These calculated values have been blurred a little, so none is exact

BN, diffusing Be interstitials carrying total charge +2, zinc-blende | approximate r2SCAN | migration barrier (in all three dimensions): 1.56 eV
wurtzite AlN, C in interstitial configuration with charge +2 | approximate r2SCAN | long-range migration barrier (within the (0 0 1) plane): 1.17 eV
In2O3 (space group Ia-3), F hopping via vacancies, bixbyite, on O's site, paired with a vacancy of O, charge +1 | approximate r2SCAN (remark: r2SCAN's barrier changed by -0.48 eV from the smaller supercell to the larger, so it may not be converged in the cell's size; The final single points moved r2SCAN's barrier by +0.17 eV, so it depends on the k-points, or on which electronic state a run finds; At the lowest form or the saddle a carrier is only weakly bound, and spreads over much of the supercell) | migration energy (in all three dimensions): 1.47 eV
Y3Al5O12 (space group Ia-3d), Br migration by the interstitial mechanism, garnet, charge +1 | approximate HSE06 | rate-limiting migration barrier (in all three dimensions): 0.93 eV